Machine-learning estimates for possibly hypothetical materials (not first-principles results)

Compound  Space group  Functional  Result
Ba₂In₂Se₅  Pbca  ML-r²SCAN  K0 31.4 GPa
Cd(0001) on WO₃(010)  -  ML-r2SCAN+rVV10 with HSE06 band edges  electron barrier height 0.10 eV